Estimates for ideal, clean interfaces

* rhombohedral AlF3(10-14) deposited on cubic AgBr(110): surrogate r²SCAN+rVV10 work of separation 0.47 J/m²
* hcp Os(10-11) deposited on C15 NdPt2(110): surrogate r²SCAN+rVV10 work of separation 4.1 J/m²
* Pnma SnSe(100) on R-3m MgB9N(0001): surrogate r²SCAN+rVV10 work of separation 0.7 J/m²
* cubic SrPd2(100) deposited on cubic ZrMo2(100): surrogate r²SCAN+rVV10 work of separation 3.97 J/m²
* Pm-3m TiIr3(100) on R-3m CdCl2(0001): surrogate r²SCAN+rVV10 (remark: this method failed a lab check: work of separation) work of separation 1.06 J/m²
* hexagonal Mg(10-10) deposited on cubic DyH2(111): surrogate r²SCAN+rVV10 work of separation 1.06 J/m²
* Fm-3m ZrO2(111) on R-3m B6P(01-12): surrogate r²SCAN+rVV10 work of separation 1.94 J/m²
* fcc Al(111) deposited on cubic LaB6(111): surrogate r²SCAN+rVV10 work of separation 1.32 J/m²
* P63/mmc Be(0001) on I4/mcm Ta2Si(112): surrogate r²SCAN+rVV10 work of separation 3.52 J/m²
* MoSi2-type TaNi2(110) deposited on hexagonal CdSe(11-20): surrogate r²SCAN+rVV10 (remark: this method failed a lab check: work of separation) work of separation 1.75 J/m²
* rhombohedral KLaTe2(01-12) deposited on orthorhombic BaCu2Se2(001): surrogate r²SCAN+rVV10 work of separation 0.8 J/m²
* WC-type ZrTe(10-10) deposited on cubic Mo3Ge(100): surrogate r²SCAN+rVV10 work of separation 1.73 J/m²
* cubic YPd3(100) deposited on hexagonal VP(10-10): surrogate r²SCAN+rVV10 work of separation 3.07 J/m²
* hexagonal Hf(0001) deposited on trigonal Ta2C(01-11): surrogate r²SCAN+rVV10 work of separation 4.67 J/m²
* Pm-3m ZrRh3(110) on P21/c LaTaO4(100): surrogate r²SCAN+rVV10 (remark: this method failed a lab check: work of separation) work of separation 2 J/m²
* rock-salt HoS(100) deposited on monoclinic Gd3BiO3(100): surrogate r²SCAN+rVV10 (remark: this method failed a lab check: work of separation) work of separation 1.53 J/m²
* hexagonal Ti3Se4(11-20) deposited on fcc Cu(110): surrogate r²SCAN+rVV10 work of separation 1.23 J/m²
* B2 TbMg(111) deposited on cubic Fe(110): surrogate r²SCAN+rVV10 work of separation 2.97 J/m²
* Fm-3m Ni(110) on P4132 Mo3Al2C(110): surrogate r²SCAN+rVV10 work of separation 4.58 J/m²
* hexagonal HfB2(11-20) deposited on fcc Pb(100): surrogate r²SCAN+rVV10 work of separation 2.03 J/m²
* antiperovskite Ti3InN(100) deposited on cubic MgAl2O4(100): surrogate r²SCAN+rVV10 (remark: this method failed a lab check: work of separation) work of separation 2.43 J/m²
* cubic ScPd3(100) deposited on cubic AlP(110): surrogate r²SCAN+rVV10 (remark: this method failed a lab check: work of separation) work of separation 2.19 J/m²
* tetragonal Co2B(110) deposited on hexagonal CaAgAs(10-10): surrogate r²SCAN+rVV10 (remark: this method failed a lab check: work of separation) work of separation 2.93 J/m²
* Fm-3m HgPo(110) on P63/mmc Be(0001): surrogate r²SCAN+rVV10 work of separation 1.08 J/m²
* cubic SrCl2(111) deposited on cubic PbS(100): surrogate r²SCAN+rVV10 work of separation 0.31 J/m²
* cubic Fe4N(100) deposited on hexagonal ZrNi3(10-11): surrogate r²SCAN+rVV10 work of separation 5.23 J/m²
* Ca(111) coating on WSi2(101) (molybdenum disilicide structure): surrogate r²SCAN+rVV10 (remark: this method has passed no lab check, and failed one on pairs that react) work of separation 2.49 J/m²
* Cr(110) coating on MoB2(10−14) (rhombohedral MoB2 structure): surrogate r²SCAN+rVV10 (remark: this method has passed no lab check, and failed one on pairs that react) work of separation 4.37 J/m²
* cubic ZnAl2O4(100) deposited on orthorhombic CsPbBr3(010): surrogate r²SCAN+rVV10 work of separation 1.2 J/m²
* MAX-phase Ti2AlN(0001) deposited on cubic VN(100): surrogate r²SCAN+rVV10 work of separation 4.39 J/m²
* P-6m2 NbN(10-12) on P63/m Ti3Se4(10-10): surrogate r²SCAN+rVV10 work of separation 2.46 J/m²
* hexagonal TiSe(10-10) deposited on orthorhombic BaMgF4(010): surrogate r²SCAN+rVV10 (remark: this method failed a lab check: work of separation) work of separation 0.26 J/m²